# Estimates from a network trained on simulations for real and hypothetical materials (not calculations)

Calculations on the (1 1 0) facet of Al2GeSe (space group No. 33) with ML-DFT (r2SCAN) yield a surface energy of 0.7 J/m2. With ML-r²SCAN+rVV10, we obtain for the (1 0 0) facet of Sr5Sb2S2 (space group No. 56) a surface energy of 0.6 J/m2.